# Approximate values from a learned model for known or invented materials (not simulated directly)

With ML-r2SCAN+rVV10 with HSE06 band edges, we obtain for a substitutional chlorine impurity at the selenium site (Cl(Se)) in Cu2CdGeTe2Se2 (Fmm2, no. 42) (in the growth that favours it most) (remark: further charges may be stable) an E_form (E_F at midgap) of 0.98 eV.